ML estimates for real and hypothetical materials (not calculations):

When SrSnO3/CaSnO3 on GdScO3(001) is calculated with an ML model of a dielectric-dependent hybrid + SOC (remark: this method failed a lab check), the conduction band offset of the second layer with respect to the first layer is 0.30 eV.

We ran ML-r²SCAN on MgPtSr2O4 (P2_1/c, no. 14) and found that its optical permittivity ε_opt is 4.63.

We ran ML-HSE06 on the (01-12) face of NiSnBr6 (R-3, no. 148) (from the bulk band edges) and found that its ionisation energy is 7.80 eV.

We ran ML-r²SCAN on Bi14MoO24 (I4/m, no. 87) and found that its compression modulus is 53 GPa.

When BaLaTe2F (Pm, no. 6) is calculated with ML-r2SCAN+rVV10 (remark: without LO-TO splitting), the highest optical phonon frequency at Γ is 262 cm⁻¹.

We ran ML-r²SCAN on Zr4Cu3Pd3PtAu8 (P-31m, no. 162) and found that its compression modulus is 165 GPa.

We ran ML-r2SCAN with HSE06 band edges on antisite Cu on the Ag sublattice in AgCuGa2O4 (P-6m2, no. 187) (in the growth that favours it most) (remark: further charges may be stable) and found that its formation energy with the Fermi level at midgap is -0.06 eV.

When Li3NbCd9In2 (Pmm2, no. 25) is calculated with ML-r²SCAN, the ωp is 3.92 eV.

When ZrB2 on top of CdZnTe2(001) is calculated with ML-r²SCAN, the interfacial energy is 1.63 J/m2.

We ran an ML model of a learned potential on a-Ge42Te8S50 (at.%) and found that its ρ_mass is 3.53 g/cm^3.

We ran ML-r²SCAN on the (101) face of NaGdTiO4 (P-42_1m, no. 113) and found that its ionisation energy is 5.32 eV.

We ran an ML model of the study of a defect (r2SCAN+rVV10, against HSE06's band edges) on a Ni atom occupying a vanadium lattice site in vanadium pentoxide (Pnma, no. 62) (remark: further charges may be stable) and found that its defect formation energy E_f (EF at midgap, most favorable chemical potentials) is 3.26 eV.

We ran an ML model of the study of a defect (r2SCAN, against HSE06's band edges) on a N atom occupying an O lattice site in Ca2HfO4 (Pbam, no. 55) (remark: further charges may be stable) and found that its defect formation energy E_f (EF at midgap, most favorable chemical potentials) is 1.33 eV.

When a native S interstitial in BaCeS3 (Pnma, no. 62) (in the growth that favours it most) is calculated with ML-r2SCAN+rVV10 with HSE06 band edges (remark: further charges may be stable), the formation energy with the Fermi level at midgap is 1.02 eV.

We ran ML-r2SCAN+rVV10 with HSE06 band edges on an O atom occupying a Se lattice site in Na2PdSe2 (Cmc2_1, no. 36) (in the growth that favours it most) (remark: further charges may be stable) and found that its formation energy with the Fermi level at midgap is 1.34 eV.

When a-(Al2O3)0.661(ZrO2)0.305(Sc2O3)0.034 is calculated with ML-r2SCAN with HSE06's shift (remark: a learned potential made the glass; this method failed a lab check), the estimated Tauc band gap is 5.61 eV.